Surrogate-model predictions

| crystal | case | theory | remark | result |
|---|---|---|---|---|
| m-HfO2 | one C atom in an interstitial position in the first coordination shell of an interstitial Li atom | ML-predicted HSE06 | shallow levels aren't counted | (+1/-1) level measured from the valence band maximum 3.25 eV |
| theta-Al2O3 | Mg_Al-P_Al pair | ML-estimated HSE06 | shallow levels aren't counted | -1/-3 ionization level above the VBM 6.25 eV |
| α-quartz SiO2 | Lu on Si's site next to Mg on Si's site | ML-estimated HSE06 | shallow levels aren't counted | ε(0/-1) − E_V 2.56 eV |